Estimated by a model fitted to DFT

We ran ML-predicted r2SCAN+rVV10 on I-42d MgGeP2(100) on Pm-3m SrTiO3(100) and found that its work of separation is 0.8 J/m².

When Ga(010) on LaInO3(010) (orthorhombic perovskite structure) is calculated with ML-predicted r2SCAN+rVV10 (remark: this method failed a lab check: a work of adhesion's change between two substrates), the work of separation is 2.5 J/m².

We ran ML-predicted r2SCAN+rVV10 on Fm-3m Rb2SnCl6(100) on Pca21 ZrO2(110) and found that its work of separation is 0.4 J/m².

We ran ML-predicted r2SCAN+rVV10 on hexagonal BeO(0001)B grown on rhombohedral NdAlO3(0001) and found that its work of separation is 1.9 J/m².

When Zr(0001) on B-ended AlB2(0001) (aluminium diboride structure) is calculated with ML-predicted r2SCAN+rVV10 (remark: this method has passed no lab check, and failed one on pairs that react), the work of separation is 5.2 J/m².

We ran ML-predicted r2SCAN+rVV10 on a film of Ni(001) on Ti-terminated 312 MAX-structured Ti3SiC2(0001) (remark: this method has passed no lab check, and failed one on pairs that react) and found that its work of separation is 5.3 J/m².

We ran ML-predicted r2SCAN+rVV10 on rock-salt PaAs(100) grown on orthorhombic CoGe2(110) and found that its work of separation is 2.8 J/m².

We ran ML-predicted r2SCAN+rVV10 on I41/amd WB(001) on F-43m BAs(100) (remark: this method failed a lab check: work of separation) and found that its work of separation is 2.3 J/m².

When tetragonal Si3Ge(112) [diamond structure (110)] grown on tetragonal CsAgO(110) is calculated with ML-predicted r2SCAN+rVV10, the work of separation is 0.7 J/m².

When Fm-3m Au(100) on P63mc MoN(11-20) is calculated with ML-predicted r2SCAN+rVV10, the work of separation is 2.7 J/m².

When cubic ScAl3(111) grown on hexagonal WN(10-10) is calculated with ML-predicted r2SCAN+rVV10, the work of separation is 2.1 J/m².

We ran ML-predicted r2SCAN+rVV10 on tetragonal TiAl3(001) grown on cubic PdCu3(100) and found that its work of separation is 4.7 J/m².

We ran ML-predicted r2SCAN+rVV10 on P63/mmc WS2(0001) on R-3m MgCN2(01-12) and found that its work of separation is 0.3 J/m².

When bcc Na(100) grown on pyrite-type PdSb2(100) is calculated with ML-predicted r2SCAN+rVV10, the work of separation is 1.2 J/m².

When tetragonal YSi2(001) grown on orthorhombic PtGe(001) is calculated with ML-predicted r2SCAN+rVV10, the work of separation is 2.3 J/m².

When cubic Fe(100) grown on hexagonal Hf5Ge3(10-10) is calculated with ML-predicted r2SCAN+rVV10, the work of separation is 3.9 J/m².

When cubic BaZrO3(110) grown on cubic ZnAl2O4(110) is calculated with ML-predicted r2SCAN+rVV10, the work of separation is 2.9 J/m².

When bcc Nb(110) grown on γ′-Cu3Al(100) is calculated with ML-predicted r2SCAN+rVV10, the work of separation is 3.8 J/m².

When Fd-3m LaRh2(111) on P-3m1 Tm2O2S(0001) is calculated with ML-predicted r2SCAN+rVV10 (remark: this method failed a lab check: work of separation), the work of separation is 1.6 J/m².

When hexagonal SrPd5(0001) grown on hexagonal Mg(0001) is calculated with ML-predicted r2SCAN+rVV10, the work of separation is 3.8 J/m².

We ran ML-predicted r2SCAN+rVV10 on orthorhombic KNbO3(100) grown on rhombohedral BiFeO3(11-20) and found that its work of separation is 0.8 J/m².

When cubic BaSnO3(100) grown on tetragonal BaTe3(001) is calculated with ML-predicted r2SCAN+rVV10, the work of separation is 0.4 J/m².

When C2/m Al2O3(100) on I4/mmm K2MgH4(001) is calculated with ML-predicted r2SCAN+rVV10, the work of separation is 0.4 J/m².

When tetragonal Cu2CdSiTe4(001) grown on cubic Si(100) is calculated with ML-predicted r2SCAN+rVV10, the work of separation is 1.1 J/m².